Estimated by a model fitted to DFT

Compound	Method	Remark	Interface separation energy [J/m^2]
RbLuSe2 (10-14) [R-3m] with a cesium azide (110) [I4/mcm] overlayer	estimated r²SCAN+rVV10	-	0.2
NbIr (100) [P4/mmm] with a Nb3Al2C (100) [P4132] overlayer	estimated r²SCAN+rVV10	-	4.6
dicalcium stannide (100) [Pnma] with a nickel monosilicide (011) [Pnma] overlayer	estimated r²SCAN+rVV10	this method failed a lab check: work of separation	2
lanthanum scandate (001) [Pnma] with a NiMnSb (110) [F-43m] overlayer	estimated r²SCAN+rVV10	this method failed a lab check: work of separation	1.9